Surrogate-model predictions

| crystal | functional | remark | work of separation [J/m²] |
|---|---|---|---|
| Hf(101̄1)/InBO₃(101̄4) interface | ML-predicted r²SCAN+rVV10 | this method failed a lab check: work of separation | 3.2 |